# Approximate values from a learned model

[ML-r2SCAN meta-GGA] AsVO5 [P212121], neutral V vacancy, V-rich: ΔEf = 12.33 eV
[ML-r2SCAN+rVV10] germanium [P6_3/mmc, hexagonal], V_Ge×, under germanium-rich conditions: ΔEf = 2.69 eV
[ML-r2SCAN+rVV10] Mg16Al7GaAg8Te32 [R3m], neutral Te vacancy, Te-rich: ΔEf = 2.23 eV
[ML-r2SCAN+rVV10] AgNiAlBr6 [R3, rhombohedral], V_Br×, under bromine-rich conditions: ΔEf = 2.49 eV
[ML-r2SCAN meta-GGA] SrLi2In [Fm-3m, cubic], V_Sr×, under strontium-rich conditions: ΔEf = 1.31 eV
[ML-r2SCAN meta-GGA] Zn2Sn3O8 [C2/m, monoclinic], V_O×, under oxygen-rich conditions: ΔEf = 4.05 eV
[ML-r2SCAN meta-GGA] Sr2Ta15O32 [R-3, rhombohedral], V_O×, under oxygen-rich conditions: ΔEf = 5.70 eV
[ML-r2SCAN meta-GGA] Sr2Al2Te2S3 [P-3m1], neutral S vacancy, S-rich: ΔEf = 3.62 eV
[ML-r2SCAN meta-GGA] RbRu5S8 [C2/m, monoclinic], V_Rb×, under rubidium-rich conditions: ΔEf = 2.58 eV
[ML-r2SCAN meta-GGA] BaNi2As2 [I4/mmm, tetragonal], V_Ni×, under nickel-rich conditions: ΔEf = 0.65 eV
[ML-r2SCAN+rVV10] Al2AmCl8 [P2/c, monoclinic], V_Al×, under aluminum-rich conditions: ΔEf = 2.63 eV
[ML-r2SCAN+D4] Fe5N [Pmma, orthorhombic], V_N×, under nitrogen-rich conditions: ΔEf = 0.79 eV
[ML-r2SCAN meta-GGA] Hf9Mg5CuPd10Pt2 [P6_3/mcm, hexagonal], V_Mg×, under magnesium-rich conditions: ΔEf = 2.02 eV
[ML-r2SCAN meta-GGA] NiSiWO6 [P-31c, trigonal], V_O×, under oxygen-rich conditions: ΔEf = 5.20 eV
[ML-r2SCAN meta-GGA] Ti5TaRu6 [I4mm], neutral Ti vacancy, Ti-rich: ΔEf = 3.32 eV
[ML-r2SCAN meta-GGA] Cs4Ag2Ge3Ru3 [P-6m2, hexagonal], V_Ru×, under ruthenium-rich conditions: ΔEf = 0.96 eV
[ML-r2SCAN meta-GGA] Zr4Ge3 [P6/mmm, hexagonal], V_Zr×, under zirconium-rich conditions: ΔEf = 2.58 eV
[ML-r2SCAN meta-GGA] La7Pd3 [P6_3mc, hexagonal], V_La×, under lanthanum-rich conditions: ΔEf = 1.57 eV
[ML-r2SCAN meta-GGA] YGaMoO6 [Pc, monoclinic], V_Y×, under yttrium-rich conditions: ΔEf = 13.13 eV
[ML-r2SCAN+rVV10] Na2MgSiSe4 [I-4], neutral Se vacancy, Se-rich: ΔEf = 2.86 eV
[ML-r2SCAN+rVV10] SrBe4SnO7 [P6_3mc, hexagonal], V_O×, under oxygen-rich conditions: ΔEf = 5.82 eV
[ML-r2SCAN meta-GGA] NbPdBe7 [R-3m, rhombohedral], V_Be×, under beryllium-rich conditions: ΔEf = 1.83 eV
[ML-r2SCAN+rVV10] Bi2Te2O [R-3m, rhombohedral], V_Te×, under tellurium-rich conditions: ΔEf = 1.82 eV
[ML-r2SCAN meta-GGA] YSc4Zr5 [P4/mmm, tetragonal], V_Zr×, under zirconium-rich conditions: ΔEf = 1.67 eV